Estimated by a model fitted to DFT

At the ML-r2SCAN level, Fe interstitial carrying total charge 0 in β-Ga2O3 shows a kinetic barrier to long-range diffusion of 0.15 eV.
According to ML-predicted r2SCAN, Cl(i)(+3) in TiO2 (anatase) has a migration barrier of 1.68 eV.
According to ML-estimated HSE06, the first-neighbour pair formed by interstitial Fe and an extra Cl atom between lattice sites in MgO (space group Fm-3m) has a binding energy for Cl_i(+1) + Fe_i(+2) → Cl_i–Fe_i(+3) of -0.4 eV.
At the estimated HSE06 level, an O atom at an interstitial site beside interstitial H in sphalerite ZnTe shows a stabilization energy of the pair in H_i(-1) + O_i(0) → H_i–O_i(-1) of 0.26 eV.